Surrogate-model predictions

Calculations on Ta-terminated Ta₂B(001) (CuAl2 structure) with a Pd(111) overlayer with ML-r²SCAN+rVV10 (remark: this method has passed no lab check, and failed one on pairs that react) yield a work of separation W_sep of 5.4 J/m2.

Calculations on TaO₂(100) [P4₂/mnm]/Ag₅SbS₄(010) [Cmc2₁] with ML-r²SCAN+rVV10 (remark: this method failed a lab check: work of separation) yield a work of separation W_sep of 0.6 J/m2.

With ML-r²SCAN+rVV10, we obtain for Pd(111) [Fm-3m]/NbAu₂(11-20) [P6/mmm] a work of separation W_sep of 4 J/m2.

Calculations on Sr₂Sn(001) [Pnma]/Rh₂O₃(100) [Pbcn] with ML-r²SCAN+rVV10 yield a work of separation W_sep of 2.6 J/m2.

With ML-r²SCAN+rVV10, we obtain for Rh(100) [Fm-3m]/SrAl₄O₇(110) [C2/c] (remark: this method failed a lab check: work of separation) a work of separation W_sep of 1.7 J/m2.

Calculations on HoRh(110) [Pm-3m]/CdGeAs₂(110) [I-42d] with ML-r²SCAN+rVV10 (remark: this method failed a lab check: work of separation) yield a work of separation W_sep of 2.2 J/m2.

Calculations on HgIn(11-20) [R-3m]/SrS(100) [Fm-3m] with ML-r²SCAN+rVV10 (remark: this method failed a lab check: work of separation) yield a work of separation W_sep of 0.6 J/m2.

With ML-r²SCAN+rVV10, we obtain for WP₂(010) [Cmc2₁]/IrGe(001) [Pnma] a work of separation W_sep of 2.1 J/m2.

With ML-r²SCAN+rVV10, we obtain for B-terminated TaB₂(0001) (aluminium diboride structure) with a Rh(001) overlayer (remark: this method has passed no lab check, and failed one on pairs that react) a work of separation W_sep of 4.9 J/m2.

Calculations on Pm-3m MgPd(111) on Fm-3m Cu(100) with ML-r²SCAN+rVV10 yield a work of separation W_sep of 2.8 J/m2.

With ML-r²SCAN+rVV10, we obtain for BaCl₂(100) [Pnma]/LiI(100) [Fm-3m] a work of separation W_sep of 0.3 J/m2.

Calculations on LaRh₂(100) [Fd-3m]/LaAlO₃(100) [Pm-3m] with ML-r²SCAN+rVV10 (remark: this method failed a lab check: work of separation) yield a work of separation W_sep of 2.1 J/m2.

With ML-r²SCAN+rVV10, we obtain for NbB(111) (CrB structure) with a CuZn(110) overlayer (remark: this method has passed no lab check, and failed one on pairs that react) a work of separation W_sep of 3.3 J/m2.

With ML-r²SCAN+rVV10, we obtain for HoTe(100) [Fm-3m]/Ti₃AlC(110) [Pm-3m] a work of separation W_sep of 2.3 J/m2.

With ML-r²SCAN+rVV10, we obtain for P6/mmm ZrB2(11-20) on Fm-3m Au(111) a work of separation W_sep of 3 J/m2.

Calculations on SrTiO₃(100) [Pm-3m]/Bi₂SiO₅(100) [Cmc2₁] with ML-r²SCAN+rVV10 yield a work of separation W_sep of 1.9 J/m2.

Calculations on Cu₃Ge(100) [Pmmn]/TlBiTe₂(0001) [R-3m] with ML-r²SCAN+rVV10 (remark: this method failed a lab check: work of separation) yield a work of separation W_sep of 0.7 J/m2.

With ML-r²SCAN+rVV10, we obtain for CoF₂(100) [P4₂/mnm]/GaP(110) [F-43m] a work of separation W_sep of 0.7 J/m2.

Calculations on Nb₂AlC(0001) [P6₃/mmc]/LiO(0001) [P6₃/mmc] with ML-r²SCAN+rVV10 (remark: this method failed a lab check: work of separation) yield a work of separation W_sep of 9.4 J/m2.

With ML-r²SCAN+rVV10, we obtain for YGe(010) [Cmcm]/CoAl(100) [Pm-3m] a work of separation W_sep of 4 J/m2.

Calculations on I-42m Cu2ZnGeS4(001) on R-3m BaTiF6(10-10) with ML-r²SCAN+rVV10 yield a work of separation W_sep of 0.3 J/m2.

Calculations on R-3m PtTe(0001) on P-6m2 WN(0001) with ML-r²SCAN+rVV10 yield a work of separation W_sep of 2.3 J/m2.

Calculations on Ca(100) [Fm-3m]/Ge(100) [Fd-3m] with ML-r²SCAN+rVV10 (remark: this method failed a lab check: work of separation) yield a work of separation W_sep of 3.2 J/m2.

Calculations on Hf₂Te(100) [C2/m]/ZnTiO₃(10-14) [R-3] with ML-r²SCAN+rVV10 (remark: this method failed a lab check: work of separation) yield a work of separation W_sep of 1.7 J/m2.